Surrogate-model predictions

the rhombohedral diyttrium carbide (10-14)/hexagonal indium nitride (10-10) interface was studied in ML-predicted r2SCAN+rVV10 (remark: this method failed a lab check: work of separation), where its work of separation W<sub>sep</sub> equals 2.4 J/m2.
Zr(0001) on Ta3N5(011) (pseudobrookite structure) was studied in ML-predicted r2SCAN+rVV10 (remark: this method failed its lab check), where its work of separation W<sub>sep</sub> equals 3.1 J/m2.